ML-DFT (r2SCAN) gives the (0001) facet of hexagonal VSi$_2$ (P6$_4$22) an adsorption energy E$_{ads}$ of S at the r2SCAN level of -2.16 eV.